{"compound": "Cu–Se–S glass (5 at.% Cu, 53 at.% Se and 42 at.% S)", "method": "ML-r2SCAN+rVV10", "remark": "a learned potential made the glass", "density [g/cm³]": 3.4}
{"compound": "amorphous Ta39Al25Zr22Hf14 oxide", "method": "ML-r²SCAN", "remark": "a learned potential made the glass", "static dielectric constant": 17}
{"compound": "Zr", "space_group": "Im-3m", "system": "P in dilute solid solution", "method": "ML-r²SCAN", "heat of solution from its element [eV]": -1.6}
{"compound": "amorphous Si41Zr22P20B17 oxide", "method": "ML-r2SCAN+rVV10", "remark": "a learned potential made the glass", "density [g/cm³]": 2.8}